compound, symmetry, method, ħω_p [eV]
tetragonal Sn₂Pt₅Hf, No. 139, ML-r²SCAN, 3.30
monoclinic Mn₂In₂MoPIr₅, No. 12, ML-r²SCAN, 2.76
Rh4ZnSi6, I-42m, ML-r²SCAN, 3.37
rhombohedral Pt₇NiFeGa₄Zn₂, No. 166, ML-r²SCAN, 4.73
orthorhombic Fe₅MoV₆, No. 73, ML-r²SCAN, 4.12
Ca18Mn3Zn15B8W6, C2/m, ML-r²SCAN, 1.71
orthorhombic SeBi₂Zn, No. 63, ML-r²SCAN, 4.03
rhombohedral AuSn₂Ag₈Co₂Ca₄, No. 160, ML-r²SCAN, 2.99
orthorhombic Zn₂Cu₅Mg, No. 42, ML-r²SCAN, 8.13
tetragonal Co₂CeGe₂, No. 139, ML-r²SCAN, 3.07
monoclinic GaCu₁₁La, No. 12, ML-r²SCAN, 4.47
tetragonal Pt₈Hf, No. 139, ML-r2SCAN+rVV10, 5.79
rhombohedral Pt₃Co₉GaZr₁₆, No. 160, ML-r²SCAN, 1.58
orthorhombic PtFe₅Ti₆, No. 71, ML-r²SCAN, 4.21
Nb5Pt6Pd, Immm, ML-r²SCAN, 4.10
monoclinic Ag₂In₂ZrHfTe₈, No. 10, ML-r2SCAN+rVV10, 0.55